Output of a DFT surrogate.

[ML-r²SCAN with HSE06 band edges] GdSi2/GaN (000-1) interface (remark: this method failed a lab check; 4f levels left out): electron barrier = 0.69 eV
[ML-r²SCAN with HSE06 band edges] InBi on 6H-SiC(0001) (remark: this method failed a lab check): electron barrier = 1.02 eV
[ML-r²SCAN with HSE06 band edges] NbPt2/GaAs (001) interface (remark: this method failed a lab check): electron barrier = 0.64 eV
[ML-r²SCAN with HSE06 band edges] VRh on α-Ga2O3(0001) (remark: this method failed a lab check): electron barrier = 0.63 eV
[ML-r²SCAN with HSE06 band edges] AuCu3 on InAlP2(001) (remark: this method failed a lab check): electron barrier = 1.19 eV
[ML-r²SCAN with HSE06 band edges] Hf5Si3 on 3C-SiC(110) (remark: this method failed a lab check): electron barrier = 0.46 eV
[ML-r²SCAN with HSE06 band edges] TaRu/Si (001) interface, with segregated Ge (remark: this method failed a lab check): electron barrier = 0.55 eV
[ML-r²SCAN with HSE06 band edges] NbB2/GaN (10-10) interface (remark: this method failed a lab check): electron barrier = 0.75 eV
[ML-r²SCAN with HSE06 band edges] Zr2Co on 6H-SiC(0001) (remark: this method failed a lab check): electron barrier = 0.84 eV
[ML-r²SCAN with HSE06 band edges] Yb3Ge5/Si (110) interface (remark: this method failed a lab check): electron barrier = 0.51 eV
[ML-r²SCAN with HSE06 band edges] Ca2In on c-BN(001) (remark: this method failed a lab check): electron barrier = 3.36 eV
[ML-r²SCAN with HSE06 band edges] Hf2Ga3/GaN (0001) interface (remark: this method failed a lab check): electron barrier = 0.32 eV
[ML-r²SCAN with HSE06 band edges] AuGa2/Si (110) interface (remark: this method failed a lab check): electron barrier = 0.72 eV
[ML-r²SCAN with HSE06 band edges] LaC2/InGaAs2 (001) interface (remark: this method failed a lab check): electron barrier = -0.38 eV
[ML-r²SCAN with HSE06 band edges] La on AlN(000-1) (remark: this method failed a lab check): electron barrier = 2.44 eV
[ML-r²SCAN with HSE06 band edges] RhBi2/H-terminated diamond (001) interface (remark: this method failed a lab check): electron barrier = 4.91 eV
[ML-r²SCAN with HSE06 band edges] Mo2N/β-Ga2O3 (001) interface (remark: this method failed a lab check): electron barrier = 0.44 eV
[ML-r²SCAN with HSE06 band edges] VP/InAlAs2 (001) interface (remark: this method failed a lab check): electron barrier = 0.66 eV
[ML-r²SCAN with HSE06 band edges] YB12/H-terminated diamond (110) interface (remark: this method failed a lab check): electron barrier = 4.84 eV
[ML-r²SCAN with HSE06 band edges] ScB12/GaN (10-10) interface (remark: this method failed a lab check): electron barrier = 0.73 eV
[ML-r²SCAN with HSE06 band edges] MgRh on H-terminated diamond(111) (remark: this method failed a lab check): electron barrier = 4.46 eV
[ML-r²SCAN with HSE06 band edges] MoB/AlN (000-1) interface (remark: this method failed a lab check): electron barrier = 2.37 eV
[ML-r²SCAN with HSE06 band edges] Ti3Ir/β-Ga2O3 (100) interface (remark: this method failed a lab check): electron barrier = 0.08 eV
[ML-r²SCAN with HSE06 band edges] LaS/Si (110) interface, with segregated In (remark: this method failed a lab check): electron barrier = 0.68 eV